Estimates, from a fitted model

ML-estimated hardness [GPa]
Cu1.95ZnSn0.185Ge0.185Si0.64Se4 is 3.06
Cr₀.₂Pt₀.₈ is 1.94
Y₄Zn₇ is 3.58
AsMg₂ is 3.43
LiZnInAu is 2.05
GePb₃Pd₄Yb₄ is 3.17
Mn2.66Rh4.8Ir0.2B2 is 6.3
Ge₁₀K is 3.98
Fe₀.₈₁Ni₀.₁₉As [Pnma] is 7.6
CuO₃SrY [Pnma] is 5.6
Ru₁₇Zr₅₄ is 4.92
Ti₀.₈V₀.₂C is 32.5
Cd₃Cl₂S₂ is 0.75
Ca₀.₉₃₁Mg₂.₀₆₁In₀.₀₀₇₆Si₀.₀₀₀₄ is 2.00
Ti₀.₁V₀.₉C is 32.7
HgNi₂S₃ [P3̄m1] is 1.95
AlHf₂Ni₃ is 10.0
MoNbPTa is 11.0
CrCoRh is 2.29
Ta₀.₆₅Zr₀.₃₅C is 23.5
CdP is 2.93
Yb11Nb3O24 is 10.3
CeIr is 3.16
Ag₃Mn₇ is 2.66
SrZn₄.₈₅Bi₀.₁₅ [Pnma] is 3.84
Be₂C₂Ta is 13.8
SrMg₀.₆₅Ga₁.₃₅ is 2.98
Lu6WO12 [R-3] is 10.0
Co₁₀Cr₁₀Ga₄₀Ni₄₀ is 3.60
AlB₂Mn₅ [I4/mcm] is 10.9
BIrRh₅Sc₂ is 6.5
Hf₀.₉₅Zr₀.₀₅B₂ is 20.4